Surrogate-model predictions

Within estimated r²SCAN, diffusion of Sc-site Sb via Sc vacancies in Sc2O3 (Ia-3) (bixbyite, -1 charge state) is found to have a migration barrier of 3.05 eV.
A Hf atom occupying a Be lattice site paired with a Mo atom occupying a Be lattice site (Hf_Be–Mo_Be) in wurtzite BeO was studied in ML-predicted HSE (remark: shallow levels aren't counted), where its ε(+4/+3) − E_v equals 2.71 eV.
Within ML-predicted HSE, a C atom occupying a S lattice site paired with Ni at an interstitial site (C_S–Ni_i) in molybdenite (MoS2) (P63/mmc) (remark: shallow levels aren't counted) is found to have an E_c − ε(0/-1) of 0.48 eV.
A La atom occupying a Zr lattice site paired with a Si atom occupying an O lattice site (La_Zr–Si_O) in HfZrO4 (Pc) (ordered alloy) was studied in ML-estimated HSE (remark: shallow levels aren't counted), where its ε(-2/-3) − E_v equals 3.83 eV.
A Ge atom occupying a Ti lattice site paired with a Hf atom occupying a Ti lattice site (Ge_Ti–Hf_Ti) in tetragonal SrTiO3 was studied in surrogate HSE, where its association energy (energy released on pairing) for Fermi level at the host's own trapped hole's level equals -0.14 eV.
Within ML-HSE, a Re atom occupying a Zr lattice site paired with a Zn atom occupying a Zr lattice site (Re_Zr–Zn_Zr) in monoclinic ZrO2 (P21/c) is found to have an association energy (energy released on pairing) for (Re_Zr-Zn_Zr)′′ from Re_Zr^{×} + Zn_Zr′′ of 0.21 eV.
Within surrogate HSE, a Be atom occupying a Si lattice site paired with Li at an interstitial site (Be_Si–Li_i) in 4H-SiC is found to have an association energy (energy released on pairing) for neutral defects of 4.25 eV.
A substitutional Be atom paired with F at an interstitial site (Be_C–F_i) in diamond (C) was studied in estimated HSE (remark: shallow levels aren't counted), where its ε(-1/-2) − E_v equals 3.34 eV.
Within ML-HSE, Be on Al's site next to Y on Al's site in alpha-Al2O3 (R-3c) (remark: shallow levels aren't counted) is found to have an E_c − ε(+2/+1) of 7.78 eV.
A Si atom occupying an As lattice site paired with O at an interstitial site (Si_As–O_i) in cubic BAs (F-43m) was studied in ML-predicted HSE, where its association energy (energy released on pairing) for neutral defects equals 0.4 eV.
Within surrogate HSE, a Ca atom occupying an Al lattice site paired with a Mn atom occupying an Al lattice site (Ca_Al–Mn_Al) in 2H-AlN (remark: shallow levels aren't counted) is found to have an ε(-1/-2) − E_v of 3.11 eV.
Te migration by the vacancy mechanism in Si2N2O (Cmc21) (orthorhombic, on N's site, paired with a vacancy of N, charge 0) was studied in estimated HSE, where its migration barrier equals 4.82 eV.